The numbers that follow are not calculations or measurements: all are machine-learned estimates of what the specified method would give. Some random noise has been added.

With surrogate HSE06, the pairing energy (isolated neutral defects minus neutral pair, positive if bound) for the nearest-neighbour pair of one Ta atom in place of a host B atom and the P-on-B substitution in bulk hexagonal BN is about 2.6 eV.
Surrogate HSE06 | the nearest-neighbour pair of the Cu_i defect and an extra O atom between lattice sites in rutile GeO2 | complex binding energy (sum of the two neutral formation energies minus that of the neutral pair) | 2.2 eV
The value we adopt for the surrogate HSE06 binding energy (drop in energy from two distant neutral defects to one neutral pair) of the Al interstitial immediately neighbouring substitutional Ti on the C site in diamond is 3.39 eV.
The surrogate HSE06 data give the binding energy (energy released when two neutral defects form a neutral pair) for a single Ti atom replacing Cd as a nearest neighbour of Cr at a site normally held by Cd in CdTe as 0.8 eV.
Based on surrogate HSE06, the binding energy (separated minus paired, all defects neutral) for the Ce monovacancy directly beside vanadium at a site normally held by Ce in fluorite CeO2 is estimated at 2.7 eV.
Surrogate HSE06 predicts the neutral-state binding energy for a pair of adjacent defects in BAs (F-43m) comprising Co at an interstitial site and the N_As substitutional defect to be about 1.87 eV.
Within the surrogate HSE06 approximation, the defect-pair binding energy for Ta at an interstitial site immediately neighbouring Bi on the O sublattice in rutile GeO2 (remark: all defects neutral) takes the value 0.5 eV.
As for the Si-on-O substitution and Si at a site normally held by O in adjacent positions in the Al2O3 (R-3c) lattice, the pair dissociation energy (energy needed to split the neutral pair into isolated neutral defects) with surrogate HSE06 comes out at 1.91 eV.
The surrogate HSE06 data give the pair dissociation energy (energy needed to split the neutral pair into isolated neutral defects) for N at an interstitial site next to Sc at an interstitial site in hexagonal La2O3 as about 4.0 eV.
Here the pair binding energy (energy of the isolated neutral defects minus that of the neutral pair) for Te on the Se sublattice in the first coordination shell of an extra Al atom between lattice sites in WSe2 (P63/mmc) is given by surrogate HSE06 as 0.3 eV.
